Estimated by a model fitted to DFT

* zinc-blende BAs, +1 state of vacancy-assisted Mn on B sites (with V_B): ML-r2SCAN migration barrier 3.91 eV
* quartz-type GeO2, N_int(+1): ML-r2SCAN migration barrier 1.37 eV
* C (space group Fd-3m), substitutional tin impurity adjacent to a substitutional vanadium impurity: ML-predicted HSE06 (remark: shallow levels aren't counted) (+/0) donor level above the valence band 2.69 eV
* HfSiO4 (space group I41/amd), Mg-on-Si substitution paired with As occupying one Si site at nearest-neighbour distance: estimated HSE06 pair binding energy for a Fermi level at the valence band's top -0.18 eV